Machine-learning estimates, not calculations

Compound  Space group  System  Method  Binding energy of the -1 complex [eV]
monoclinic HfO2  P21/c  Li_Hf-Zr_Hf complex  surrogate HSE06  0.07